O_P in orthorhombic LaSi₂P₆ (#36) (at the allowed chemical potentials that minimize its formation energy) was studied in ML-r2SCAN with HSE06 band edges (remark: further charges may be stable), where its defect formation energy at mid-gap equals 2.1 eV.

amorphous Co33Hf25Fe18B24 was studied in ML-DFT-r2SCAN (remark: a learned potential made the glass), where its formation energy equals -0.2 eV atom⁻¹.